Estimates for ideal, clean interfaces

ML-predicted r2SCAN+rVV10 gives NiO (100) with a V$_{3}$Ge (100) overlayer (remark: this method failed a lab check: work of separation) a work of separation of 1.7 J/m².
ML-predicted r2SCAN+rVV10 gives TiAl (101)/WSi$_{2}$ (001) (molybdenum disilicide type) (remark: this method has passed no lab check, and failed one on pairs that react) a work of separation of 3.61 J/m².
ML-predicted r2SCAN+rVV10 gives Au (111) with a LaBi (100) overlayer a work of separation of 1.55 J/m².
ML-predicted r2SCAN+rVV10 predicts that Re (0001) with a Ta$_{4}$AlC$_{3}$ (0001) overlayer has a work of separation of 5.52 J/m².
ML-predicted r2SCAN+rVV10 predicts that Fdd2 Y3Ge5(011) on Fd-3m MgAl2O4(100) (remark: this method failed a lab check: work of separation) has a work of separation of 1.97 J/m².
ML-predicted r2SCAN+rVV10 gives Nb$_{3}$B$_{2}$ (111) with an YZn (100) overlayer a work of separation of 3.47 J/m².
ML-predicted r2SCAN+rVV10 gives Ba$_{2}$ZnBi$_{2}$ (110) with a SrGa$_{4}$ (103) overlayer (remark: this method failed a lab check: work of separation) a work of separation of 0.87 J/m².
ML-predicted r2SCAN+rVV10 gives monoclinic Al$_{2}$O$_{3}$ (100) with a MoC (10$\bar{1}$0) overlayer (remark: this method failed a lab check: work of separation) a work of separation of 0.95 J/m².
ML-predicted r2SCAN+rVV10 gives SrNb$_{2}$O$_{6}$ (010) with a La$_{2}$Zr$_{2}$O$_{7}$ (110) overlayer a work of separation of 1.43 J/m².
ML-predicted r2SCAN+rVV10 predicts that ZnGeO$_{3}$ (0001) with a HfB$_{12}$ (111) overlayer (remark: this method failed a lab check: work of separation) has a work of separation of 1.12 J/m².
ML-predicted r2SCAN+rVV10 gives BiOCl (001) with a NbAu$_{2}$ (11$\bar{2}$0) overlayer (remark: this method failed a lab check: work of separation) a work of separation of 0.67 J/m².
ML-predicted r2SCAN+rVV10 predicts that Se (10$\bar{1}$0) with an YCu$_{5}$ (0001) overlayer (remark: this method failed a lab check: work of separation) has a work of separation of 2.94 J/m².
ML-predicted r2SCAN+rVV10 gives SrPd$_{5}$ (10$\bar{1}$0) with a CoGa (110) overlayer a work of separation of 3.3 J/m².
ML-predicted r2SCAN+rVV10 gives TaB (010) with an Au (111) overlayer a work of separation of 3.83 J/m².
ML-predicted r2SCAN+rVV10 predicts that P63/mmc GaS(0001) on Imma MgB7(001) has a work of separation of 0.42 J/m².
ML-predicted r2SCAN+rVV10 gives P-3m1 SiTe2(01-11) on I41/amd TiO2(112) (remark: this method failed a lab check: work of separation) a work of separation of 0.52 J/m².
ML-predicted r2SCAN+rVV10 gives cubic C (111) with a TaGe$_{2}$ (0001) overlayer (remark: this method failed a lab check: work of separation) a work of separation of 5.02 J/m².
ML-predicted r2SCAN+rVV10 gives t-HfO$_{2}$ (100) with an AuZn (110) overlayer (remark: this method failed a lab check: work of separation) a work of separation of 1.16 J/m².
ML-predicted r2SCAN+rVV10 gives cubic ZnS (111)A with a Cu (100) overlayer (remark: this method failed a lab check: work of separation) a work of separation of 1.27 J/m².
ML-predicted r2SCAN+rVV10 predicts that Tm (10$\bar{1}$0) with a ScGe (001) overlayer has a work of separation of 2.34 J/m².
ML-predicted r2SCAN+rVV10 predicts that RbI (110) with a monoclinic BiVO$_{4}$ (010) overlayer has a work of separation of 0.34 J/m².
ML-predicted r2SCAN+rVV10 gives I41/amd WB(001) on Fm-3m ScSe(100) a work of separation of 2.13 J/m².
ML-predicted r2SCAN+rVV10 predicts that Si$_{3}$Ge (110) [diamond structure (100)] with a CrB$_{4}$ (100) overlayer (remark: this method failed a lab check: work of separation) has a work of separation of 4.12 J/m².
ML-predicted r2SCAN+rVV10 gives TiSi (210) with a ZrSi$_{2}$ (021) overlayer a work of separation of 2.55 J/m².